Surrogate-model predictions

* HfO2 (Pca21), P-on-Hf substitution in the first coordination shell of the Sc-on-Hf substitution: surrogate HSE06 (remark: shallow levels aren't counted) depth of the +2/+1 level below the CBM 5.47 eV